Approximate values: calculated results with some random noise added.

Going by approximate hybrid DFT (HSE06), the complex binding energy (neutral defects, energy released on pairing) for a defect pair of a F interstitial defect and an As substitutional on Si in zinc blende SiGe (an ordered alloy) (remark: F_i can rearrange into a lower defect) should be 0.97 eV.
According to approximate DFT (r2SCAN), the Em (3D) for the C–vacancy pair moving on the N sublattice in zinc blende BN (F-43m, q = 0) equals about 6.72 eV.
Note that the approximate hybrid DFT (HSE06) complex binding energy (neutral defects, energy released on pairing) for a defect pair of a Zr substitutional on Sc and a N substitutional on O in cubic Sc2O3 is 3.67 eV.
The approximate r2SCAN+rVV10 with HSE06 band edges prediction for the Ec − EF at the interface of RuAl(110) deposited on Sr-terminated SrZrO3(010) (orthorhombic perovskite structure) is about 1.62 eV.
Here the impurity segregation energy (interface minus bulk GaAs) for the hydrogen interstitial at the interface between Al0.25Ga0.75As and the GaAs(001) substrate (1.56×10¹⁴ per cm²) is given by approximate hybrid DFT (HSE06) as -0.02 eV.
Entry for Rh in Mo at 400 K: approximate DFT (r2SCAN) grain boundary segregation energy for the lowest-energy site = -1.74 eV.
Note that the approximate r2SCAN+rVV10 with HSE06 band edges electron barrier from InSe into ZrSe3 for monolayer ZrSe3 stacked on monolayer InSe is about -0.43 eV.
Going by approximate DFT (r2SCAN), the Em (3D, upper bound) for B migration by the vacancy mechanism in NiSi (Pnma, orthorhombic, on Si's site, paired with a vacancy of Si) should be 1.48 eV.
